At the ML-DFT (r2SCAN) level, La2S3 [R-3c] shows a static k value of 15.9.
At the ML-hybrid DFT (HSE06) level, monoclinic NaCsSi4As6 [Cc, monoclinic] shows an optical permittivity ε_opt of 8.0.
According to ML-hybrid DFT (HSE06), triclinic InCo4Te3Pt5 [P1, triclinic] has a predicted bandgap energy of 0.00 eV.
According to ML-RPBE, the (100) surface of CaAgGa3 [I4mm] has a RPBE adsorption energy of H of -0.06 eV.
According to ML-r2SCAN+rVV10 with HSE06 band edges, iron(110)/yttrium orthoaluminate (001) has a Schottky barrier height for electrons of 3.18 eV.
At the ML-DFT (r2SCAN) level, orthorhombic MgZn7Sn16O40 (magnesium zinc tin oxide) [Fmm2, orthorhombic] (temperature: 300) shows a lattice contribution to the thermal conductivity at 300 K (directional average, single isotope per element, r2SCAN + BTE) of 10.0 W/(m·K).
At the ML-DFT (r2SCAN) level, rhombohedral Ga2Hf5O3 (gallium hafnium oxide) [R-3m, rhombohedral] shows a modulus of elasticity in shear of 96 GPa.
At the ML-r2SCAN+rVV10 level, melt-quenched amorphous YHfGeOx (Y:Hf:Ge = 80:16:4) (remark: a learned potential made the glass) shows a Young's modulus of elasticity of 117 GPa.
According to ML-HSE06 with spin–orbit coupling, the GaAs0.8125P0.1875/germanium heterojunction, (001) orientation, at the in-plane lattice constant of GaAs (remark: this method failed a lab check) has a conduction band offset (Ge relative to GaAs0.8125P0.1875) of -0.10 eV.
At the ML-r2SCAN+rVV10 level, melt-quenched amorphous Si-La-Y-O-N (cation ratio Si:La:Y = 65:32:3, N/(N+O) = 0.19) (remark: a learned potential made the glass) shows a density of 4.12 g cm⁻³.
According to ML-r2SCAN+rVV10, quasi-harmonic to first order, monoclinic Li9In2Ni9Sb4 (lithium indium nickel antimonide) [Cm, monoclinic] has a r²SCAN orientation-averaged coefficient of linear thermal expansion at 300 K of 18.6 ppm/°C.
At the ML-r2SCAN+U level, monoclinic Zn2Ru3O8 (zinc ruthenium oxide) [C2/m, monoclinic] shows an average electron effective mass of 4.2 m_e.